Calculated results with some random noise added

monoclinic HfO2, complex of Nb replacing a Hf atom and Si replacing a Hf atom / approximate HSE06 / binding energy associated with Nb_Hf(+1) + Si_Hf(0) → Nb_Hf–Si_Hf(+1) 0.22 eV
4H-SiC [P63mc], substitutional F on the C site and As at a site normally held by Si on neighbouring sites / approximate HSE06 (remark: at or just beyond a band edge in HSE06) / transition level above valence band (+3/+2) -1.13 eV
quartz (SiO2) [P3221], single Sn atom replacing Si paired with the O vacancy at nearest-neighbour distance / approximate HSE06 (remark: the host may rearrange around Sn_Si–v_O(-2)) / stabilization energy of the pair in Sn_Si(-1) + v_O(-1) → Sn_Si–v_O(-2) 2.72 eV
C [Fd-3m], P-on-C substitution adjacent to C at an interstitial site / approximate HSE06 (remark: P_C–C_i(0) is lower with its parts further apart) / charge-neutral pair binding energy 3.33 eV
silicon, Au_Si-F_i complex / approximate HSE06 / energy of the 0/-1 transition above the valence band top 1.44 eV
α-Al2O3 [R-3c], Y substituting for Al as a nearest neighbour of Mg at a site normally held by Al / approximate HSE06 / binding energy for Mg_Al(+1) + Y_Al(+1) → Mg_Al–Y_Al(+2) 0.65 eV